Estimates from a network trained on simulations:

[ML-r2SCAN+D3] amorphous Ge15Sb9Se53S23 (remark: a learned potential made the glass): energy of formation (E_form) = -0.11 eV/atom
[ML-DFT-r2SCAN] Y₀.₅₆Si₀.₄Al₀.₀₄OxNy glass (N/(N+O) = 0.23) (remark: a learned potential made the glass): energy of formation (E_form) = -2.97 eV/atom
[ML-DFT-r2SCAN] Si₀.₆₄La₀.₃₆OxNy glass (N/(N+O) = 0.18) (remark: a learned potential made the glass): energy of formation (E_form) = -2.87 eV/atom
[ML-DFT-r2SCAN] amorphous Si82Ti18 oxynitride with 40% N (remark: a learned potential made the glass): energy of formation (E_form) = -2.11 eV/atom
[ML-r2SCAN+D3] Sb₂₇Se₃₂Si₁₂Te₂₉ glass (remark: a learned potential made the glass): energy of formation (E_form) = -0.15 eV/atom
[ML-DFT-r2SCAN] Si₀.₆₃Al₀.₂₇Y₀.₁OxNy glass (N/(N+O) = 0.05) (remark: a learned potential made the glass): energy of formation (E_form) = -2.93 eV/atom
[ML-DFT-r2SCAN] amorphous Si64Sc22Ti14 oxide (remark: a learned potential made the glass): energy of formation (E_form) = -3.08 eV/atom
[ML-r2SCAN+D3] Ga₁₈Ge₁₈Se₆₄ glass (remark: a learned potential made the glass): energy of formation (E_form) = -0.35 eV/atom
[ML-DFT-r2SCAN] Ta₀.₅₄Si₀.₄₆O₂.₂₇ glass (remark: a learned potential made the glass): energy of formation (E_form) = -2.93 eV/atom
[ML-r2SCAN+D3] As₃₉Sb₁₁Se₅₀ glass (remark: a learned potential made the glass): energy of formation (E_form) = -0.03 eV/atom
[ML-DFT-r2SCAN] amorphous As oxynitride with 12% N (remark: a learned potential made the glass): energy of formation (E_form) = -1.60 eV/atom
[ML-DFT-r2SCAN] Si₀.₇₁Al₀.₂₉OxNy glass (N/(N+O) = 0.09) (remark: a learned potential made the glass): energy of formation (E_form) = -2.75 eV/atom